Zr₃Fe₂Ir (space group P4/mmm, No. 123) by ML-r2SCAN => least unscreened plasma energy over polarisations 3.94 eV
Be3PoTe2 (space group Cmc21) by ML-r2SCAN+rVV10 shifted to the HSE06 gap => birefringence at 589 nm 0.0249
Cs₂SBr₄ (space group I4/mmm, No. 139) by ML-r2SCAN+rVV10 => vibrational free energy (1000 K) -571 meV/atom
ZnAlGeN₃ (space group I4̄2d, No. 122) by ML-r2SCAN => strongest infrared line's intensity 1599 km/mol
RbSb(SO₄)₂ (space group R32, No. 155) by ML-r2SCAN => vibrational free energy (1000 K) -226 meV/atom
Cs₉Y₆P₂Br₃₃ (space group P1̄, No. 2) by ML-HSE06 => estimated least direct gap with spin-orbit coupling 3.17 eV
MgY₂Si₃O₁₀ (space group P1̄, No. 2) by ML-r2SCAN => estimated gap slope with log volume -4.80 eV
Ca₃Tl₄CdH₄F₂₄ (space group P1, No. 1) by ML-r2SCAN with spin–orbit coupling => valence spin splitting 1.50 meV